These calculated values have been blurred a little, so none is exact.

Approximate DFT-r2SCAN puts the energy to transfer the dopant from the In0.5Ga0.5P interior to the interface for Ge in place of Al, Ga or In at the interface of In0.5Al0.5P on In0.5Ga0.5P(001) (0.78×10¹⁴ per cm²) at 0.00 eV.
When substitutional Be on Ge or Si sites at the Si0.75Ge0.25/Si(001) interface (0.84×10¹⁴ per cm²) (remark: the alloy is an ordered stand-in) is treated with approximate DFT-r2SCAN, the energy to transfer the dopant from the Si0.75Ge0.25 interior to the interface is 0.1 eV.
This section concerns Sc in place of Ga or In at the interface of In0.25Ga0.75N on GaN(0001) (2.85×10¹⁴ per cm²) (remark: a nearly equal site gives another shift), whose energy to transfer the dopant from the In0.25Ga0.75N interior to the interface in approximate DFT-r2SCAN is -0.01 eV.
The approximate DFT-r2SCAN data give the energy to transfer the dopant from the In0.5Al0.5As interior to the interface for O substituting for As or P at the In0.5Al0.5As/InP(001) interface (1.43×10¹⁴ per cm²) as about 0.48 eV.
The entry for P in place of Ge or Si at the interface of Ge on Si(001) (1.69×10¹⁴ per cm²) records the approximate DFT-HSE06 E(impurity at interface) − E(impurity in bulk Si) as about -0.1 eV.
Here the E(impurity at interface) − E(impurity in bulk Ge) for the Ge/Si(110) heterojunction with Na incorporated interstitially at the interface (1.59×10¹⁴ per cm²) is given by approximate DFT-r2SCAN as 0.03 eV.
Our approximate DFT-r2SCAN estimate of the energy to transfer the dopant from the In0.5Ga0.5P interior to the interface for Sb substituting for As or P at the In0.5Ga0.5P/GaAs(001) interface (1.56×10¹⁴ per cm²) is -0.19 eV.
For the E(impurity at interface) − E(impurity in bulk Si) for substitutional B on Ge or Si sites at the Si/Si0.75Ge0.25(001) heterointerface (1.66×10¹⁴ per cm²) (remark: the alloy is an ordered stand-in), the approximate DFT-r2SCAN value is about -0.08 eV.
In approximate DFT-HSE06, the energy to transfer the dopant from the GaN interior to the interface associated with Al0.25Ga0.75N on GaN(0001) with F incorporated interstitially at the interface (2.85×10¹⁴ per cm²) is -0.14 eV.
The approximate DFT-r2SCAN prediction for the E(impurity at interface) − E(impurity in bulk Si) of substitutional Mg on Ge or Si sites at the Si0.75Ge0.25/Si(001) interface (1.69×10¹⁴ per cm²) (remark: the alloy is an ordered stand-in) is -0.23 eV.
The approximate DFT-r2SCAN result for the energy to transfer the dopant from the GaP interior to the interface of F_i at the GaP/Si(001) heterointerface (1.69×10¹⁴ per cm²) is -0.48 eV.
Entry for N substituting for As or P at the In0.5Ga0.5As/InP(001) interface (1.43×10¹⁴ per cm²): approximate DFT-r2SCAN energy to transfer the dopant from the InP interior to the interface = about 0.05 eV.
If approximate DFT-r2SCAN is used for In0.5Al0.5P on (001) In0.5Ga0.5P with O substitution for P at the interface (1.55×10¹⁴ per cm²), the resulting energy to transfer the dopant from the In0.5Ga0.5P interior to the interface is -0.81 eV.
Approximate DFT-HSE06 predicts the E(impurity at interface) − E(impurity in bulk Si) for Se in place of Ge or Si at the interface of Ge on Si(001) (1.69×10¹⁴ per cm²) to be -0.09 eV.
